According to ML-DFT-r2SCAN, a (023)-oriented surface of PrMg5Ni [Cmcm, orthorhombic] has an adsorption energy of H by r2SCAN of -0.65 eV.
According to ML-RPBE, a (10-12)-oriented surface of Zr8In2C3N3 [P-3m1, trigonal] has an adsorption energy of N by RPBE of -1.69 eV.
According to an ML model of the study of adsorption in HSE06 (starting from r2SCAN+rVV10's structures), a (001)-oriented surface of Li2PrGaS4 [I-42m, tetragonal] has an adsorption energy of CO by HSE06 of -0.30 eV.
At the ML model of the study of adsorption in HSE06 (starting from r2SCAN's structures) level, a (100)-oriented surface of La3AsO3 [P213, cubic] shows an adsorption energy of F by HSE06 of -1.87 eV.